Predictions of a model fitted to DFT for materials that may not exist:

ML-r2SCAN+rVV10 predicts that Rh(111) on HfC(001) (rock salt structure) (remark: this method failed a lab check) has an ideal work of separation of 3.62 J/m2.
ML-r2SCAN+rVV10 gives Y3Se4Br (C2/m) an electron effective mass m* of 0.55 m0.
ML-r2SCAN meta-GGA predicts that Zn$_3$Cu$_2$Ca$_3$ (Cmcm) has an incompressibility of 46.2 GPa.
an ML model of a dielectric-dependent hybrid+SOC gives SrZr0.25Hf0.75O3/LaScO3 on K0.5Na0.5Ta0.25Nb0.75O3(001) (remark: this method failed a lab check) a VBM of the first layer relative to the second layer of -0.56 eV.